{"compound": "ScVPdZn", "space_group": "Cccm", "method": "ML-r²SCAN", "ωp [eV]": 2.65}
{"compound": "cubic Th3NbO", "space_group": "Pm-3m", "method": "ML-r²SCAN", "ωp [eV]": 4.85}
{"compound": "orthorhombic Cu9Si", "space_group": "Cmmm", "method": "ML-r2SCAN, from the Fermi surface", "mean intraband plasma frequency [eV]": 7.10}
{"compound": "rhombohedral Ta8Pt2C7", "space_group": "R-3m", "method": "ML-r²SCAN", "ωp [eV]": 3.92}